Surrogate-model predictions for real and hypothetical materials:

With ML-r2SCAN on a learned potential's paths, we obtain for migration of the lanthanum interstitial in V3LaO9 (P2_1/m) (ion charge: 3, path: the easiest) an activation barrier for hopping of 2.30 eV.

With ML-HSE06 on a learned potential's paths, we obtain for O migration by the vacancy mechanism in C2H8N4O4Se (P-1) (charge: 1, path: the easiest) an activation barrier for hopping of 0.85 eV.

With ML-r2SCAN on a learned potential's paths, we obtain for migration of the carbon interstitial in HfC (Fm-3m) (path: the easiest) an activation barrier for hopping of 0.64 eV.

Calculations on migration of the selenium interstitial in BiSe (Fm-3m) (path: the easiest) with ML-r2SCAN on a learned potential's paths yield an activation barrier for hopping of 0.20 eV.

Calculations on migration of the lanthanum interstitial in Ni7La2Ca3 (R3m) (path: the easiest) with ML-r2SCAN+rVV10 on a learned potential's paths yield an activation barrier for hopping of 0.46 eV.

Calculations on migration of the oxygen interstitial in Mo2MnMgO8 (C2/m) (ion charge: 2, path: the easiest) with ML-r2SCAN+U on a learned potential's paths yield an activation barrier for hopping of 0.81 eV.

Calculations on migration of the selenium interstitial in CuY2LiSe4 (Pmn2_1) (path: the easiest) with ML-r2SCAN+rVV10 on a learned potential's paths yield an activation barrier for hopping of 0.46 eV.

Calculations on migration of the gallium interstitial in Ga2Co2Nd (I4/mmm) (path: the easiest) with ML-r2SCAN on a learned potential's paths yield an activation barrier for hopping of 0.52 eV.

With ML-HSE06 on a learned potential's paths, we obtain for Sb migration by the vacancy mechanism in TlSrHfSbO6 (F-43m) (charge: 2, path: the easiest) an activation barrier for hopping of 3.58 eV.

Calculations on migration of the zinc vacancy in Zn3Be28CaO32 (Cmc2_1) (ion charge: 3, path: the easiest) with ML-HSE06 on a learned potential's paths yield an activation barrier for hopping of 1.53 eV.

With ML-r2SCAN on a learned potential's paths, we obtain for migration of the nitrogen vacancy in cubic Be3N2 (ion charge: -3, path: the easiest) an activation barrier for hopping of 2.98 eV.

Calculations on migration of the bismuth vacancy in Bi8MoSn7 (Fm-3m) (path: the easiest) with ML-r2SCAN on a learned potential's paths yield an activation barrier for hopping of 0.87 eV.

Calculations on migration of the copper vacancy in CuMo (I4_1/amd) (path: the easiest) with ML-r2SCAN on a learned potential's paths yield an activation barrier for hopping of 0.80 eV.

Calculations on migration of the zinc vacancy in WZnO4 (P2/c) (ion charge: 2, path: the easiest) with ML-HSE06 on a learned potential's paths yield an activation barrier for hopping of 1.28 eV.

Calculations on migration of the oxygen vacancy in Zn8SeS3O4 (P-1) (ion charge: -2, path: the easiest) with ML-HSE06 on a learned potential's paths yield an activation barrier for hopping of 1.48 eV.

With ML-r2SCAN on a learned potential's paths, we obtain for O migration by the vacancy mechanism in TiZrO4 (Cmmm) (charge: -2, path: the easiest) an activation barrier for hopping of 0.98 eV.